Estimated by a model fitted to DFT

Crystal, Theory, Remark, Work of separation (WoS) [J m⁻²]
film of P2_1/c La2SiO5(100) on Pnma SrIn2O4(001), estimated r²SCAN+rVV10, -, 1.2
film of Fm-3m Pt(110) on Pnnm Pd2B(110), estimated r²SCAN+rVV10, -, 3.4
I41/a ZrGeO4(112) on P-421m BaS3(100), estimated r²SCAN+rVV10, -, 0.7
film of P4/nmm CuMnAs(001) on P4/nmm PbClF(001), estimated r²SCAN+rVV10, this method failed a lab check: work of separation, 0.5
Cmcm SrSn(111) on R-3m Bi(0001), estimated r²SCAN+rVV10, -, 0.6
film of P6_3/mmc Ti3SiC2(0001) on Pnma LaLuO3(001), estimated r²SCAN+rVV10, this method failed a lab check: work of separation, 2.4
film of I4_1/amd Sn(100) on I4_1/a CaWO4(101), estimated r²SCAN+rVV10, this method failed a lab check: work of separation, 0.4
film of Pnma YCrO3(110) on Fm-3m K2S(111), estimated r²SCAN+rVV10, -, 1.1
film of P-6m2 TaN(10-10) on Pnma SrRuO3(010), estimated r²SCAN+rVV10, -, 2.4
film of Fm-3m TmN(100) on Fm-3m Rb2SnCl6(100), estimated r²SCAN+rVV10, -, 0.2
film of P-3m1 HfTe2(0001) on P6_3/m Ba4Ta2O9(0001), estimated r²SCAN+rVV10, this method failed a lab check: work of separation, 0.3
film of Pm-3m SrHg(100) on C2/c NdB3O6(10-1), estimated r²SCAN+rVV10, this method failed a lab check: work of separation, 1.1
film of Fm-3m TiN(100) on Pm-3m LaMg(110), estimated r²SCAN+rVV10, -, 1.6
Fm-3m Cs2PtCl6(110) on R3m InSe(0001), estimated r²SCAN+rVV10, -, 0.2
film of P6_3/mmc NiSb(10-11) on Fm-3m NiSi2(111), estimated r²SCAN+rVV10, -, 2.3
film of C2/m TaTe2(20-1) on P-62m Pd2Si(10-10), estimated r²SCAN+rVV10, -, 1.3
film of Pm-3m TmMg(110) on Fd-3m PrMg2(110), estimated r²SCAN+rVV10, -, 1.9
P63/mmc Nd(0001) on P63/mmc Dy(0001), estimated r²SCAN+rVV10, -, 2.3
P-3m1 PtTe2(0001) on Pmmn Cu3Ge(001), estimated r²SCAN+rVV10, -, 1.1
I4/mcm CoSn2(110) on I4/mmm MoSi2(110), estimated r²SCAN+rVV10, -, 2.2
film of I4_1md NbP(103) on P-3m1 HfTe2(0001), estimated r²SCAN+rVV10, -, 0.4
film of Fm-3m NdS(100) on P6_322 Ni3N(0001), estimated r²SCAN+rVV10, -, 2.6
P63/mmc Zr(0001) on Pm-3m Pd3Sn(100), estimated r²SCAN+rVV10, -, 4.8
C2/m TaTe2(20-1) on Pm-3m VRh3(111), estimated r²SCAN+rVV10, -, 1.7